ML estimates for materials that may not exist:

the GaAs–Sn₀.₀₆₂₅Si₀.₉₃₇₅ heterointerface on Si₀.₇₅Ge₀.₂₅(001) was studied in ML-HSE06+SOC (remark: this method failed a lab check), where its conduction band offset of Si₀.₉₃₇₅Sn₀.₀₆₂₅ with respect to GaAs equals -0.39 eV. the In₀.₁₂₅Al₀.₅Ga₀.₃₇₅As–CdTe₀.₀₆₂₅Se₀.₉₃₇₅ heterointerface on GaAs(110) was studied in ML-HSE06+SOC (remark: this method failed a lab check), where its conduction band offset of CdSe₀.₉₃₇₅Te₀.₀₆₂₅ with respect to In₀.₁₂₅Al₀.₅Ga₀.₃₇₅As equals -0.92 eV. the Ge₀.₀₆₂₅Si₀.₉₃₇₅–Ge heterointerface on GaAs(110) was studied in ML-HSE06+SOC (remark: this method failed a lab check), where its conduction band offset of Ge with respect to Si₀.₉₃₇₅Ge₀.₀₆₂₅ equals 0.43 eV. Within ML-HSE06+SOC, the Zn₀.₇₅Hg₀.₂₅Se–Ga₀.₅Al₀.₅As heterointerface on In₀.₃₇₅Ga₀.₆₂₅As(001) (remark: this method failed a lab check) is found to have a conduction band offset of Al₀.₅Ga₀.₅As with respect to Hg₀.₂₅Zn₀.₇₅Se of 0.74 eV.